Estimates, from a fitted model

For each compound: ML-estimated refractive index; ML-estimated heat conductivity [W/(m K)]; ML-estimated Debye characteristic temperature [K]
Rb<sub>2</sub>Ge<sub>0.2</sub>Pt<sub>0.8</sub>F<sub>6</sub>: 1.51 0.99 201
Ti<sub>2</sub>Na<sub>4</sub>Ge<sub>3</sub>O<sub>12</sub>: 1.78 2.81 483
NaCrSi<sub>0.1</sub>Ge<sub>1.9</sub>O<sub>6</sub>: 1.86 4.11 537
W<sub>4</sub>Y<sub>2</sub>O<sub>11</sub>: 2.39 4.71 426
NiO<sub>0.89</sub>F<sub>0.11</sub>: 2.24 12.9 562
Ca<sub>0.329</sub>Mg<sub>0.021</sub>Sr<sub>0.33</sub>Ba<sub>0.32</sub>F<sub>2</sub> [Fm-3m]: 1.45 1.90 348
I<sub>3</sub>Sc: 2.30 1.24 134
Eu<sub>3</sub>WO<sub>4.2</sub>Se<sub>1.8</sub>Cl<sub>3</sub>: 2.17 1.74 235
SnGeO4: 1.98 36.9 614
CaH2SeO5: 1.63 1.91 399
Gd<sub>2</sub>Zn<sub>3</sub>O<sub>6</sub>: 2.01 4.72 385
Cs<sub>6</sub>SbS<sub>5</sub>Cl: 1.88 0.407 128
Nd<sub>0.98</sub>Dy<sub>0.02</sub>VO<sub>4</sub>: 2.01 7.1 395
Ni<sub>2</sub>CuV<sub>2</sub>O<sub>8</sub>: 2.16 2.99 478
Cu<sub>3</sub>La<sub>2</sub>Sr<sub>6</sub>H<sub>12</sub>O<sub>18</sub>: 1.84 1.55 389
Ca<sub>0.7</sub>Sr<sub>0.3</sub>F<sub>2</sub>: 1.43 4.05 450
Ni0.4Cu0.6Br2: 2.48 1.52 148
Mg<sub>2</sub>Li<sub>6</sub>Te<sub>4</sub>SO<sub>16</sub>: 1.80 1.31 370
LiAlH<sub>2</sub>CO<sub>5</sub>: 1.54 2.28 549
TlKC<sub>4</sub>O<sub>4</sub>: 1.94 1.63 235
Zn<sub>6</sub>Ba<sub>3</sub>TeGe<sub>4</sub>O<sub>20</sub>: 1.80 1.85 376
Sm<sub>2</sub>CoS<sub>2</sub>O<sub>14</sub>Se<sub>2</sub>: 1.75 1.79 337
Ca<sub>3</sub>Si<sub>3</sub>Ag<sub>6</sub>Pt<sub>2</sub>S<sub>16</sub>: 2.55 0.477 228
Tl<sub>2</sub>BaSe<sub>2</sub>O<sub>8</sub>: 1.83 0.96 208
FeKGe<sub>3</sub>O<sub>8</sub>: 1.74 3.41 377
NiNa<sub>2</sub>F<sub>4</sub>: 1.38 3.37 450
Bi<sub>6</sub>Cu<sub>7</sub>Se<sub>13</sub>: 4.52 0.75 181
Bi<sub>4</sub>CdRb<sub>6</sub>IBr<sub>21</sub>: 2.06 0.243 123
ZrMgLu<sub>2</sub>BaS<sub>7</sub>: 2.58 1.09 284
AlNaCs<sub>2</sub>Cl<sub>6</sub>: 1.63 0.69 204
Mn<sub>0.98</sub>Sc<sub>0.04</sub>Cr<sub>1.4</sub>Fe<sub>0.01</sub>B<sub>0.6</sub>Sn<sub>0.97</sub>O<sub>6</sub>: 2.06 3.31 543
Tl<sub>4</sub>Si<sub>5</sub>S<sub>12</sub>: 2.28 1.08 181